A fitted model's guesses (not first-principles results).

When amorphous Hf88La7Co5 oxide is calculated with ML-DFT-r2SCAN (remark: a learned potential made the glass), the total dielectric constant (electronic + ionic) is 19.6.

We ran ML-HSE06 with spin–orbit coupling on the AlP–AlxGa1−xAs (x = 0.9375) heterointerface, (001) orientation, at the in-plane lattice constant of AlAs0.25P0.75 (remark: this method failed a lab check) and found that its valence band offset Ev(AlP) − Ev(Al0.9375Ga0.0625As) is -0.66 eV.

When orthorhombic Tl3Cr3Sn3Se11 (space group Fddd) is calculated with ML-r2SCAN+rVV10, the predicted energy band gap is 0.00 eV.

We ran ML-r2SCAN+rVV10 on monoclinic ZnGe3Si4As2 (space group C2) and found that its bulk elastic modulus is 83 GPa.

We ran an ML model of a dielectric-dependent hybrid with spin–orbit coupling on BaZr0.5Ti0.5O3/BaTi0.25Ge0.75O3 on PrLuO3(001) (remark: this method failed a lab check) and found that its valence band offset Ev(BaZr0.5Ti0.5O3) − Ev(BaTi0.25Ge0.75O3) is -0.28 eV.

We ran ML-DFT-r2SCAN on MgMn6V2Sn6Mo13 (space group Cm) and found that its bulk resistivity at room temperature is 107 μΩ-cm.

When rhombohedral SiPdSe3 (space group R-3) is calculated with ML-DFT-HSE06, the clamped-ion dielectric permittivity ε(∞) is 8.5.

We ran ML-DFT-r2SCAN on cubic Pt6NiAs (space group Pm-3) and found that its intraband plasma frequency is 3.06 eV.